Estimated by a model fitted to DFT

1. Ru$_{2}$Si(100) [Pnma]/titanium disilicide (001) [Fddd] interface: ML-predicted r2SCAN+rVV10 separation work 5.1 J m⁻²
2. palladium(111)/B-terminated hafnium diboride (0001) interface: ML-predicted r2SCAN+rVV10 (remark: this method has passed no lab check, and failed one on pairs that react) ideal work of separation (W$_{sep}$) 4.6 J m⁻²
3. Pnma ZrPtGe(001) on Pm-3m HfRu(100): ML-predicted r2SCAN+rVV10 separation work 4.5 J m⁻²
4. ruthenium dioxide (110) [P4$_{2}$/mnm]/molybdenum digermanide (100) [Pnma] interface: ML-predicted r2SCAN+rVV10 separation work 2 J m⁻²
5. hafnium(10$\bar{1}$0) [P6$_{3}$/mmc]/Mo$_{3}$Ge(100) [Pm$\bar{3}$n] interface: ML-predicted r2SCAN+rVV10 separation work 5 J m⁻²
6. iridium(110) [Fm$\bar{3}$m]/BaPd(010) [Cmcm] interface: ML-predicted r2SCAN+rVV10 separation work 2.4 J m⁻²
7. sodium(110)/titanium monoboride (210) interface: ML-predicted r2SCAN+rVV10 (remark: this method has passed no lab check, and failed one on pairs that react) ideal work of separation (W$_{sep}$) 1.2 J m⁻²
8. La(111) on Si-ended Mo5Si3(110) (W5Si3 structure): ML-predicted r2SCAN+rVV10 (remark: this method has passed no lab check, and failed one on pairs that react) ideal work of separation (W$_{sep}$) 2.7 J m⁻²
9. Co$_{2}$FeAl(110) [Fm$\bar{3}$m]/ZrNi$_{3}$(10$\bar{1}$0) [P6$_{3}$/mmc] interface: ML-predicted r2SCAN+rVV10 separation work 4.2 J m⁻²
10. lanthanum niobate (22$\bar{1}$) [C2/c]/indium monoselenide (0001) [P6$_{3}$/mmc] interface: ML-predicted r2SCAN+rVV10 separation work 0.5 J m⁻²
11. copper germanium telluride (101) [Imm2]/zirconia(101) [P4$_{2}$/nmc] interface: ML-predicted r2SCAN+rVV10 (remark: this method failed a lab check: work of separation) separation work 0.8 J m⁻²
12. iridium(001)/tin monoxide (001) interface: ML-predicted r2SCAN+rVV10 (remark: this method failed a lab check: a work of adhesion's change between two substrates) ideal work of separation (W$_{sep}$) 2.4 J m⁻²
13. YbIn(110) [Pm$\bar{3}$m]/titanium dioxide (110) [P4$_{2}$/mnm] interface: ML-predicted r2SCAN+rVV10 (remark: this method failed a lab check: work of separation) separation work 1.9 J m⁻²
14. LaZn$_{5}$(0001) [P6/mmm]/CoPt(001) [P4/mmm] interface: ML-predicted r2SCAN+rVV10 separation work 4.1 J m⁻²
15. magnesium tungstate (110) [P2/c]/lutetium titanate (100) [Fd$\bar{3}$m] interface: ML-predicted r2SCAN+rVV10 separation work 1.1 J m⁻²
16. cobalt disilicide (111) [Fm$\bar{3}$m]/Ta$_{3}$B$_{2}$(110) [P4/mbm] interface: ML-predicted r2SCAN+rVV10 separation work 4.2 J m⁻²